Approximate values from a learned model for possibly hypothetical materials (not simulated directly)

At the ML-r2SCAN with HSE06 band edges level, Pt on c-BN(110) (remark: this method failed a lab check) shows an n-SBH of 3.20 eV. According to ML-r2SCAN+U, Sc4FeCo3F22(100) in P-1 (from the bulk band edges) has an E_vac − E_VBM of 7.83 eV. At the ML-r2SCAN+rVV10 level, a Bi(0001) contact to single-layer Bi2Se3 shows a work of separation without relaxation of 0.34 J/m2. At the ML-r2SCAN+U level, La5Fe2Cu24Mo4O31 in P1 (remark: without LO-TO splitting) shows a highest Γ-point phonon frequency of 736 cm⁻¹. According to ML-DFT-r2SCAN, KBi(NO3)Cl3 in P21/c has a static k value of 10.8. At the ML-DFT-r2SCAN level, LaTa2NbN6(001) in I4/mmm shows an E_surf of 1.10 J/m2. According to ML-DFT-HSE06, GaMo4Se8 in F-43m has an electronic part of the relative permittivity (εel) of 10.9. According to ML-DFT-r2SCAN, SrMn2AuSi in I4mm has a free-carrier plasma frequency of 2.22 eV. At the ML-HSE06 with spin–orbit coupling level, the Si/SiGe (59.375% Ge) heterojunction, coherently strained to (001)-oriented Si (remark: this method failed a lab check) shows a conduction band lineup (Si0.40625Ge0.59375 measured from Si) of 0.21 eV. At the ML-r2SCAN with HSE06 band edges level, PtAl2/Ge(110) (remark: this method failed a lab check) shows an n-SBH of 0.65 eV. At the ML-DFT-r2SCAN level, Ta5Ga3N in P63/mcm (remark: without LO-TO splitting) shows a highest Γ-point phonon frequency of 593 cm⁻¹. According to ML-HSE06 with spin–orbit coupling, the AlAsSb (75% Sb)/Hg0.25Zn0.75Se0.1875Te0.8125 heterojunction, coherently strained to (110)-oriented AlAs0.25Sb0.75 (remark: this method failed a lab check) has a conduction band lineup (Hg0.25Zn0.75Se0.1875Te0.8125 measured from AlAs0.25Sb0.75) of -0.44 eV. At the ML-DFT-r2SCAN level, CaPdSn2 in Cmcm shows a K0 of 67 GPa. At the ML-DFT-r2SCAN level, LaCoRhGe2(112) in I-4m2 shows a WF of 3.93 eV. At the ML-DFT-r2SCAN level, LaYTeO6 in C2/m (at 300 K) shows an isotopically pure lattice thermal conductivity of 5.6 W m-1 K-1. At the ML-DFT-r2SCAN level, Nb3V5O20 in P4 shows an electronic part of the relative permittivity (εel) of 5.36.